Estimated by a model fitted to DFT

4H-SiC in P63mc, O interstitial beside Sc on the Si site by ML-HSE06 (remark: shallow levels aren't counted) -> transition level below conduction band (0/-1) 2.07 eV